# Neural-network predictions (not simulated directly)

We ran ML-r2SCAN on Y2ZrIn6Ga8Ir [Imm2, #44] and found that its bulk over shear modulus is 2.21.

When Zr12Ni6Ag [Im-3] is calculated with ML-r2SCAN, the bulk over shear modulus is 3.34.

When TaCu2 [P6/mmm, #191] is calculated with ML-r2SCAN, the bulk over shear modulus is 2.12.

We ran ML-r2SCAN on Cu5ZnS [P4/mmm, #123] and found that its bulk over shear modulus is 3.29.

When TaNb14CuGe4 [P4/mmm] is calculated with ML-r2SCAN, the bulk over shear modulus is 2.76.

When BiZnBr6 [R-3, #148] is calculated with ML-r2SCAN, the bulk over shear modulus is 1.73.

We ran ML-r2SCAN on La2Mg2Ag9In [C222, #21] and found that its bulk over shear modulus is 3.38.

When Pd3Cu4Sb [I4/mmm] is calculated with ML-r2SCAN, the bulk over shear modulus is 4.01.

When SrMg3Zn5Pt5Au6 [I4/m, #87] is calculated with ML-r2SCAN, the bulk over shear modulus is 3.78.

We ran ML-r2SCAN on Sc4RuCu [I-4, #82] and found that its bulk over shear modulus is 3.59.

When Ni6GaAl5 [Cmmm, #65] is calculated with ML-r2SCAN, the bulk over shear modulus is 2.21.

We ran ML-r2SCAN+U on MgMnF5 [C2/c, #15] and found that its bulk over shear modulus is 2.22.